Compound	Symmetry	Case	Theory	Remark	Ionization potential [eV]
Sc2TiSnO6(111) surface	No. 11	-	ML-r2SCAN+rVV10	-	5.34
Ac2SnS5(110) surface	No. 44	-	ML-r2SCAN meta-GGA	-	5.99
ZnGeO3(10-14) surface	No. 167	-	ML-r2SCAN meta-GGA	-	7.41
SrMgI4(010) surface	No. 62	-	ML-r2SCAN meta-GGA	-	6.79
Cd2GeI6(02-21) surface	No. 166	-	ML-r2SCAN+rVV10	-	6.12
Mg2Ga2SiO6(OH)2(101) surface	No. 121	-	ML-r2SCAN+rVV10	-	6.62
MnSnO4(010) surface	No. 31	-	ML-r2SCAN+U	-	7.75
Ba2SrCa2Ge2N6(010) surface	No. 15	-	ML-r2SCAN meta-GGA	-	2.30
Cs2CoBr4(001) surface	No. 62	-	ML-r2SCAN+rVV10	-	5.51
HfPbS3(100) surface	No. 36	-	ML-r2SCAN+rVV10	-	5.63
NiRe2O8(100) surface	No. 198	-	ML-r2SCAN+U	-	8.58
RbYGeS3(011) surface	No. 11	-	ML-r2SCAN+rVV10	-	4.15
BaNb2O4(301) surface	No. 19	-	ML-r2SCAN+rVV10	-	2.89
InS	Immm	(110) surface	ML-r2SCAN meta-GGA	-	5.77
TmInO3	P63cm	(11-20) surface	ML-r2SCAN meta-GGA	4f levels left out	6.02
TeO2(001) surface	No. 135	-	ML-r2SCAN+rVV10	-	6.45